Machine-learning estimates, not calculations

Formula  Theory  Remark  Work of separation [J/m²]
ScPt<sub>3</sub>(100) on a TaSi<sub>2</sub>(0001) substrate  ML-predicted r2SCAN+rVV10  -  4.67
Cu(111) (Fm-3m) on a K2PtCl4(001) (P4/mmm) substrate  ML-predicted r2SCAN+rVV10  this method failed a lab check: work of separation  0.22
P6/mmm YGa2(10-11) on R-3m Cs2O(0001)  ML-predicted r2SCAN+rVV10  this method failed a lab check: work of separation  0.47
Ti<sub>3</sub>B<sub>4</sub>(001) on an InTaO<sub>4</sub>(010) substrate  ML-predicted r2SCAN+rVV10  this method failed a lab check: work of separation  2.83
Sb(0001) bonded to quartz-structured GeO<sub>2</sub>(0001)  ML-predicted r2SCAN+rVV10  this method failed a lab check: a work of adhesion's change between two substrates  0.27
HfTe<sub>5</sub>(010) on a Ti<sub>2</sub>AlC(0001) substrate  ML-predicted r2SCAN+rVV10  -  2.34
Pt(111) bonded to PbO(001)  ML-predicted r2SCAN+rVV10  this method failed a lab check: a work of adhesion's change between two substrates  1.19
Fm-3m Mg2Si(111) on R-3m RbLuS2(10-14)  ML-predicted r2SCAN+rVV10  -  0.65
Au(100) on an Au<sub>2</sub>O<sub>3</sub>(110) substrate  ML-predicted r2SCAN+rVV10  this method failed a lab check: work of separation  2.35
P-3m1 Zr5Te6(10-11) on Fm-3m Co2MnGa(110)  ML-predicted r2SCAN+rVV10  -  1.68
Imma BaAg2(011) on R-3m MoB2(10-14)  ML-predicted r2SCAN+rVV10  -  1.69
GaGeTe(0001) on a BaSiF<sub>6</sub>(11-20) substrate  ML-predicted r2SCAN+rVV10  -  0.2
rock-salt NbN(100) on a Ba<sub>2</sub>ZrO<sub>4</sub>(001) substrate  ML-predicted r2SCAN+rVV10  this method failed a lab check: work of separation  0.69
Ni<sub>2</sub>Ge(100) on a ZrTe<sub>5</sub>(010) substrate  ML-predicted r2SCAN+rVV10  -  0.94
Cu<sub>2</sub>SiSe<sub>3</sub>(010) on a CdTe(100) substrate  ML-predicted r2SCAN+rVV10  -  0.27
ZrB<sub>2</sub>(11-20) on a tetragonal YSi<sub>2</sub>(001) substrate  ML-predicted r2SCAN+rVV10  -  2.74